Within ML-r²SCAN shifted to the HSE06 gap, Na2PtO3 (Fddd) is found to have a long-wavelength limit of the optical refractive index n<sub>∞</sub> of 2.17. Within ML-r²SCAN+U+rVV10 shifted to the HSE06 gap, Cl8 H2 Mn1 Sn1 (#12) is found to have a long-wavelength limit of the optical refractive index n<sub>∞</sub> of 1.87. Ho3 Se12 Tm2 Y3 (#11) was studied in ML-r²SCAN shifted to the HSE06 gap, where its long-wavelength limit of the optical refractive index n<sub>∞</sub> equals 2.66. TlPdCl3 (Ibam) was studied in ML-r²SCAN+rVV10 shifted to the HSE06 gap, where its long-wavelength limit of the optical refractive index n<sub>∞</sub> equals 2.07.